Output of a DFT surrogate (not simulated directly).

Formula	Symmetry	Case	Theory	Migration barrier [eV]
RbNa2PO4	Pna21	O migration by the vacancy mechanism, charge: -2, path: the easiest	ML-HSE06 on a learned potential's paths	0.54
KMn8O16	P4/n	O migration by the vacancy mechanism, path: the easiest	ML-r2SCAN on a learned potential's paths	1.02
B1 HoS	-	migration of the S interstitial, path: the easiest	ML-r2SCAN on a learned potential's paths	0.51
sphalerite ZnTe	-	Zn vacancy hopping, ion charge: 2, path: the easiest	ML-r2SCAN+rVV10 on a learned potential's paths	1.27
PtPd6Ba2Si	C2/m, No. 12	migration of the Pt interstitial, path: the easiest	ML-r2SCAN on a learned potential's paths	0.87
Cu2Mg2Sr3P4	P-3m1, No. 164	migration of the Sr interstitial, ion charge: 3, path: the easiest	ML-r2SCAN on a learned potential's paths	0.99
Ba2SbNbS6	C2/m	Ba migration by the vacancy mechanism, charge: 2, path: the easiest	ML-HSE06 on a learned potential's paths	1.25
Os7V2C	P-6m2, No. 187	C vacancy hopping, path: the easiest	ML-r2SCAN on a learned potential's paths	3.66
Cu4Te3Se	P-43m, No. 215	migration of the Cu interstitial, ion charge: 2, path: the easiest	ML-r2SCAN+rVV10 on a learned potential's paths	0.18
Ca5SrSb4	C2/m, No. 12	migration of the Sb interstitial, path: the easiest	ML-r2SCAN on a learned potential's paths	0.65
InBe2Si2N5	C2, No. 5	N vacancy hopping, ion charge: -3, path: the easiest	ML-HSE06 on a learned potential's paths	2.29
SnS	P4/nmm, No. 129	S vacancy hopping, path: the easiest	ML-r2SCAN+rVV10 on a learned potential's paths	0.75
Sr2K2Te3	Pmma, No. 51	migration of the Te interstitial, path: the easiest	ML-HSE06 on a learned potential's paths	0.46
α-V2Zn3O8	-	Zn vacancy hopping, ion charge: 2, path: the easiest	ML-HSE06 on a learned potential's paths	0.76
MgLi2SiS4	Pmn21, No. 31	migration of the Li interstitial, ion charge: 1, path: the easiest	ML-r2SCAN on a learned potential's paths	0.37
AlInSb2	C222, No. 21	Al vacancy hopping, ion charge: 3, path: the easiest	ML-HSE06 on a learned potential's paths	1.70
ZnB9N	P1, No. 1	Zn vacancy hopping, ion charge: 2, path: the easiest	ML-HSE06 on a learned potential's paths	0.82
Al6Ca4O13	I-43m, No. 217	Ca vacancy hopping, ion charge: 2, path: the easiest	ML-HSE06 on a learned potential's paths	1.81
ScLaO3	Ibca, No. 73	O vacancy hopping, ion charge: -2, path: the easiest	ML-HSE06 on a learned potential's paths	0.58
SnF2	Pnma	F migration by the vacancy mechanism, charge: -1, path: the easiest	ML-HSE06 on a learned potential's paths	0.04
Ir5Y	P6/mmm, No. 191	Y vacancy hopping, path: the easiest	ML-r2SCAN on a learned potential's paths	2.54
Cr8TiCa2Ba7F45	Cc, No. 9	migration of the F interstitial, ion charge: -1, path: the easiest	ML-r2SCAN+U on a learned potential's paths	0.41
Cu4Na2S3	C2/c, No. 15	Cu vacancy hopping, ion charge: 1, path: the easiest	ML-r2SCAN on a learned potential's paths	0.42
Al5NiY3	P-62m, No. 189	migration of the Al interstitial, path: the easiest	ML-r2SCAN on a learned potential's paths	0.55
MnK2Cl2F2	I4/mmm, No. 139	Mn vacancy hopping, ion charge: 1, path: the easiest	ML-r2SCAN+U on a learned potential's paths	1.06
Ta4LaK3O13	P-421c, No. 114	O vacancy hopping, ion charge: -2, path: the easiest	ML-r2SCAN on a learned potential's paths	0.69
Cr	P6/mmm, No. 191	Cr vacancy hopping, path: the easiest	ML-r2SCAN on a learned potential's paths	1.21
GaZn2NaSe4	I-42m, No. 121	migration of the Na interstitial, ion charge: 1, path: the easiest	ML-HSE06 on a learned potential's paths	0.20
Y3AlO6	Cmc21	O migration by the vacancy mechanism, charge: -2, path: the easiest	ML-HSE06 on a learned potential's paths	0.76
Zn2BaGe2	I4/mmm, No. 139	Ge vacancy hopping, path: the easiest	ML-r2SCAN on a learned potential's paths	0.96
K2ZnP	R-3m	P migration by the interstitial mechanism, path: the easiest	ML-r2SCAN+rVV10 on a learned potential's paths	0.59
Sr23Hf4VO32	Cmmm	Hf migration by the interstitial mechanism, charge: 2, path: the easiest	ML-r2SCAN on a learned potential's paths	2.33